Fe4GeAl3 in Pmmm, neutral vacancy on the Al sublattice, under aluminum-rich conditions | ML-r²SCAN | formation energy 1.86 eV
La8BeAl7Pd7Rh in I4/mmm, neutral vacancy on the La sublattice, under lanthanum-rich conditions | ML-r²SCAN | formation energy 2.30 eV
La2NiPt3P4 in P-4m2, neutral P vacancy, P-rich | ML-r²SCAN | formation energy 1.16 eV
ordered LaAl0.25Ga0.75 in I4/mmm, neutral vacancy on the Ga sublattice, under gallium-rich conditions | ML-r²SCAN | formation energy 1.12 eV